Machine-learning estimates, not calculations

Formula & Theory & Remark & Result \\
\hline
Sc(0001)/HfN(110) interface & ML-predicted r2SCAN+rVV10 & this method has passed no lab check, and failed one on pairs that react & separation work 3.88 J/m2 \\
Cu₂SnTe₃(121) [Imm2] on SiS₂(100) [Ibam] & ML-predicted r2SCAN+rVV10 & this method failed a lab check: work of separation & ideal work of separation (W_sep) 0.17 J/m2 \\
Cmcm HfGe2(010) on Fm-3m BaO(100) & ML-predicted r2SCAN+rVV10 & this method failed a lab check: work of separation & ideal work of separation (W_sep) 1.9 J/m2 \\
Fm-3m Fe3Al(110) on Pnma LaScO3(001) & ML-predicted r2SCAN+rVV10 & this method failed a lab check: work of separation & ideal work of separation (W_sep) 1.81 J/m2 \\
P4/mcc NbTe4(111) on Fd-3m YIr2(111) & ML-predicted r2SCAN+rVV10 & - & ideal work of separation (W_sep) 2.49 J/m2 \\
Co₂FeSi(111) [Fm3̄m] on ZrSe₂(0001) [P3̄m1] & ML-predicted r2SCAN+rVV10 & this method failed a lab check: work of separation & ideal work of separation (W_sep) 2 J/m2 \\
Ti₂C(100) [Fd3̄m] on CaBr₂(010) [Pnnm] & ML-predicted r2SCAN+rVV10 & this method failed a lab check: work of separation & ideal work of separation (W_sep) 0.56 J/m2 \\
RuAl(110)/PtSi(210) interface & ML-predicted r2SCAN+rVV10 & this method has passed no lab check, and failed one on pairs that react & separation work 3.11 J/m2 \\